The (051) face of barium magnesium oxide (BaMg<sub>2</sub>O<sub>3</sub>) [Immm, no. 71] (from the bulk band edges) was studied in ML-HSE, where its IP equals 4.84 eV.
Within ML-r²SCAN, the (10-11) face of scandium zinc arsenide (ScZn<sub>3</sub>As<sub>3</sub>) [P6<sub>3</sub>mc, no. 186] (from the bulk band edges) is found to have an IP of 4.32 eV.
Within ML-HSE, the (111) face of calcium magnesium fluoride (Ca<sub>2</sub>MgF<sub>6</sub>) [P4<sub>2</sub>/mnm, no. 136] (from the bulk band edges) is found to have an IP of 9.91 eV.
The (101) surface of Ga5P3Se3 [Pmm2] (from the bulk band edges) was studied in ML-HSE, where its IP equals 5.64 eV.
Within ML-r²SCAN, the (20-1) face of potassium thallium uranium oxide (KTl<sub>3</sub>UO<sub>5</sub>) [Cm, no. 8] (from the bulk band edges) is found to have an IP of 4.62 eV.
The (110) face of ZnCdSeS [Pmn2<sub>1</sub>, no. 31] (from the bulk band edges) was studied in ML-r²SCAN, where its IP equals 6.02 eV.
Within ML-r²SCAN, the (001) face of AlLiSb<sub>2</sub>O<sub>7</sub> [C2, no. 5] (from the bulk band edges) is found to have an IP of 8.19 eV.
Within ML-r2SCAN+U, the (010) face of K<sub>2</sub>Al(SO<sub>4</sub>)<sub>2</sub>·6H<sub>2</sub>O [P2<sub>1</sub>/c, no. 14] (from the bulk band edges) is found to have an IP of 6.66 eV.